Wherever a method is named below, the value is a machine-learned estimate of what it would give, not a calculation or measurement. Some random noise has been added.

The work of adhesion (energy per area to part the interface into relaxed surfaces, leaving the impurity where the energy is lower) for Pb(111) on ruthenium diboride-structured RuB₂(110) with a sheet density of 3.6e14 F atoms per cm² trapped beneath the film (remark: this method has passed no lab check, and failed one on pairs that react), according to surrogate r2SCAN+rVV10, is 0.90 J m-2.
Checked the surrogate r2SCAN+rVV10 relaxed interfacial work of separation for NiAl(110) in contact with rhenium diboride-structured ReB₂(10-10) across an interface containing a sheet density of 1.0e15 B atoms per cm² (remark: this method has passed no lab check, and failed one on pairs that react) and got 3.7 J m-2.
Surrogate r2SCAN meta-GGA | an interface holding S at a coverage of 0.67 ML between Pb(111) and Si-terminated caesium chloride-structured RuSi(111) (remark: not checked against measurements) | film-substrate work of separation (including relaxation, with the impurity remaining on the surface where it is more stable) | 0.53 J m-2
As for a layer of NiAl(110) on a substrate of TaN(11-20) (ε-TaN type) with H at 10.5 atoms per nm² sandwiched between them (remark: this method has passed no lab check, and failed one on pairs that react), the work of separation (relaxed, with the impurity staying on whichever surface gives the lower energy) with surrogate r2SCAN+rVV10 comes out at 0.7 J m-2.
The short answer is that the surrogate r2SCAN+rVV10 relaxed work of separation for Co(0001) on CrB-structured VB(111) with P at a coverage of 0.50 ML trapped beneath the film (remark: this method has passed no lab check, and failed one on pairs that react) is 2.4 J m-2.
Surrogate r2SCAN meta-GGA | the Cu(111)/Ru-terminated caesium chloride-structured RuSi(111) interface with N at 1/2 monolayer coverage (remark: not checked against measurements) | film-substrate work of separation (including relaxation, with the impurity remaining on the surface where it is more stable) | 1.9 J m-2
Property: separation energy per unit area (after relaxation, impurity kept on the side that minimizes the energy); system: a film of Au(001) on zircon-structured ZrSiO₄(101) with H impurities at 9.1e14 cm⁻² at the interface (remark: not checked against measurements); surrogate r2SCAN meta-GGA value: 0.5 J m-2.
Entry for the La(001)-on-B-terminated aluminium diboride-structured TiB₂(0001) interface carrying 5.3 atoms/nm² of Ti (remark: this method has passed no lab check, and failed one on pairs that react): surrogate r2SCAN+rVV10 relaxed separation energy per unit area = about 4.3 J m-2.
When a film of Pt(111) on fluorite-structured CaF₂(111) with O at a coverage of 0.85 ML at the interface (remark: this method failed a lab check: a work of adhesion's change between two substrates) is treated with surrogate r2SCAN+rVV10, the impurity-modified work of separation is about 0.44 J m-2.
